A fitted model's guesses (not first-principles results)

compound & symmetry & case & functional & remark & result \\
\hline
amorphous Sb28Ge13Se41Te18 & - & - & ML-r2SCAN with HSE06's shift & a learned potential made the glass; this method failed a lab check & predicted Tauc gap 1.06 eV \\
ScGaO & No. 148 & (0001) slab & ML-r²SCAN & - & surface energy 0.83 J/m2 \\
LaYSi5Ru3 & P4/mnc & - & ML-r²SCAN & - & formation energy -0.82 eV/atom \\
Sc3AuC & No. 221 & (221) slab & ML-r²SCAN & - & surface energy 1.68 J/m2 \\
Sr2La2Al6GaSn & No. 121 & - & ML-r²SCAN & - & shear modulus 37.5 GPa \\
non-crystalline 54SiO2–25.5Y2O3–20.4Al2O3 (mol%) & - & - & an ML model of a learned potential & - & density 3.55 g/cm³ \\
Ba2CuSn3Al4 & No. 115 & copper–tin anti-site defect pair, charge: 0 & ML-r²SCAN & - & energy to exchange two nearby atoms 0.18 eV \\
LaRu2Ti2C & No. 139 & - & ML-HSE06 & - & predicted band gap 0.00 eV \\
strontium orthogermanate (Sr2GeO4) & No. 14 & - & ML-HSE06 & - & predicted band gap 5.53 eV \\
non-crystalline P16Y14Fe50Te20 & - & - & ML-r2SCAN+rVV10 & a learned potential made the glass & density 6.16 g/cm³ \\
Bi3SbP4 & No. 221 & - & ML-r2SCAN+rVV10 & - & shear modulus 47.9 GPa \\
Rb2Ca2Bi2Te6Pb & Pmma & - & ML-r2SCAN+rVV10 & - & hole mass 0.60 m_e \\
NaNd3Te4 & No. 149 & - & ML-r2SCAN+rVV10 & - & bulk modulus 46.4 GPa \\
K2NiSn5O12 & P4/n & - & ML-HSE06 & - & predicted band gap 3.09 eV \\
Pnnm In4Se3(010) on Fm-3m CaS(100) & - & - & ML-r2SCAN+rVV10 with HSE06 band edges & - & valence offset (film less substrate) 1.35 eV \\
FeNiB2 & No. 11 & (001) slab & ML-r²SCAN & - & surface energy 2.34 J/m2 \\
orthorhombic V2B3(010) on top of monoclinic yttrium orthosilicate (11-1) & - & - & ML-r2SCAN+rVV10 with HSE06 band edges & this method failed a lab check & electron barrier 1.72 eV \\
non-crystalline 45La2O3–47.3SiO2–7.6Y2O3 (mol%) & - & - & ML-HSE06 & a learned potential made the glass & predicted gap with tail states 5.39 eV \\
Ta8Sn3Ir2RhW6 & No. 156 & - & ML-r2SCAN, quasi-harmonic to first order & - & mean linear thermal expansion at 300 K by r2SCAN 5.8 10⁻⁶/K \\
HfZn2Cu2 & No. 59 & - & ML-PBEsol & - & shear modulus 47.8 GPa \\
monoclinic gallium oxide (100) on cubic calcium telluride (100), fit 2 & - & - & ML-r2SCAN+rVV10 with HSE06 band edges & - & valence offset (film less substrate) -3.45 eV \\
Na3Sn2Ge3P6 & No. 217 & 300 K & ML-r²SCAN & - & isotopically pure lattice thermal conductivity 1.14 W/(m K) \\
Mg2ZnO3 & No. 36 & F_O & ML-r2SCAN with HSE06 band edges & further charges may be stable & transition level above valence band (+1/0) 4.15 eV \\
Fm-3m Co2MnGe(100) on P31c Ge3N4(10-10) & - & - & ML-r2SCAN+rVV10 & this method failed a lab check & work of separation 3.06 J/m² \\